Neural-network predictions for known or invented materials (not first-principles results).

When MgZn₅O₆ [P3₂21, #154] is calculated with ML-r²SCANh, the ε∞ is 3.69. We ran ML-r²SCAN+rVV10 on PdCoO₂(0001) (R3̄m) with an YIr₂(111) (Fd3̄m) overlayer (remark: this method failed a lab check) and found that its work of separation is 5.30 J/m^2. We ran ML-DFT-HSE06 on Ag₂ZnF₄ [Fd3̄m, #227] and found that its predicted band-gap energy is 2.77 eV. When Pu₅Ag₁₅Po₃ [P3̄, #147] is calculated with ML-DFT-r2SCAN, the enthalpy of formation is -0.30 eV atom⁻¹. When Cu₂ZnGeS₄ [C222, #21] is calculated with ML-r²SCAN and HSE06, the ε∞ is 6.81. When the (110) surface of MgHgSn2P4 [I-4] is calculated with ML-r²SCAN+rVV10, the specific surface energy is 0.83 J/m^2. When the Sb/c-BN(001) contact is calculated with ML-DFT-r2SCAN, the areal energy density of the interface is 4.70 J/m^2. When the β-Al₁.₅In₀.₅O₃–β-Al₁.₅Ga₀.₅O₃ heterointerface on a (010) β-Ga₂O₃ substrate is calculated with an ML model of a dielectric-dependent hybrid + spin-orbit coupling (remark: this method failed a lab check), the CBM of β-Al₁.₅Ga₀.₅O₃ relative to β-Al₁.₅In₀.₅O₃ is 0.66 eV. We ran ML-DFT-r2SCAN on a (112̄1) slab of Mn₄ZnC₂P [P6̄m2, #187] and found that its workfunction is 4.35 eV. When monolayer Bi2Se3 on Cu(110) is calculated with ML-r²SCAN+rVV10, the energy per unit area to separate the interface into unrelaxed slabs is 1.64 J/m^2. We ran ML-r²SCAN+rVV10 on melt-quenched amorphous (Sn₀.₄₅Zr₀.₄Ge₀.₁₅)O₂ (remark: a learned potential made the glass) and found that its gravimetric density is 5.80 g/cm3. When Sc5FeCo2Cu4Ni3 [Cm] is calculated with ML-DFT-r2SCAN, the enthalpy of formation is -0.27 eV atom⁻¹. When H in Ir at 450 K is calculated with ML-DFT-r2SCAN, the grain boundary segregation free energy is -0.60 eV. We ran ML-DFT-r2SCAN on the ScAs/O-terminated diamond(001) contact and found that its areal energy density of the interface is -3.93 J/m^2. When V5Cu4Zn [P4/mmm] is calculated with ML-DFT-r2SCAN, the ωp is 3.67 eV. When a (302̄) slab of LaZr₄ScFeNi₆ [C2, #5] is calculated with ML-DFT-r2SCAN, the specific surface energy is 1.64 J/m^2.